Estimated by a model fitted to DFT

estimated r2SCAN+rVV10 gives the Bi4Te3(10-14)/AlSb(111)A interface a separation work of 1.05 J m-2.
estimated r2SCAN+rVV10 gives the IrGe4(10-10)/AgScSe2(10-12) interface (remark: this method failed a lab check: work of separation) a separation work of 0.97 J m-2.